# Approximate values from a learned model for known or invented materials

When La0.6P0.4O0.778N0.748 glass is calculated with ML-r²SCAN+rVV10 (remark: a learned potential made the glass), the Young's modulus is 82 GPa.
We ran ML-HSE on MnCoIO6 [P-31c] and found that its estimated band gap is 3.0 eV.